A fitted model's guesses for materials that may not exist (not simulated directly):

[ML-r²SCAN+rVV10 with HSE06 band edges] RbF(100) [Fm3̄m] contacted by Sr(101̄1) [P6₃/mmc] (remark: this method failed a lab check): barrier height ΦBn = 0.35 eV
[ML-r²SCAN+rVV10] monolayer ZrSe₂ on a WSi₂(110) electrode: unrelaxed work of separation W_sep = 0.95 J/m2
[ML-r2SCAN meta-GGA] NbOTi₄(110) surface in #109: work function = 3.70 eV
[ML-r2SCAN meta-GGA] Ba2Sn8C4F15 in Ia-3: modulus of rigidity (G) = 14.8 GPa
[ML-r2SCAN meta-GGA] F in Al at 450 K: intergranular segregation free energy = -0.78 eV
[ML-r²SCAN+rVV10] Bi₄Pb₅S in #87: plasma energy ħω_p = 4.60 eV
[ML-r2SCAN meta-GGA] largely disordered Al₃Pt electrode on ZrO₂ (remark: a learned potential made the glass): unrelaxed work of separation = 2.54 J/m2
[ML-r2SCAN meta-GGA] Ba₂H₆Sr in #189: heat of formation = -0.63 eV atom⁻¹
[ML-r²SCAN+rVV10] LaRh(010) [Cmcm]/TiSb₂(110) [I4/mcm] interface (remark: this method failed a lab check): interface separation energy = 2.00 J/m2
[ML-r2SCAN meta-GGA] CoMgRu₆Sc₃Y₇ in #12: bulk modulus B = 84 GPa
[ML-r²SCAN with HSE06 band edges] Ni/AlAs(110) (remark: this method failed a lab check): barrier height ΦBn = 0.83 eV
[ML-r2SCAN meta-GGA] Ca₃CrO₁₂Te₂ in #194: electron band mass = 14.0 m_0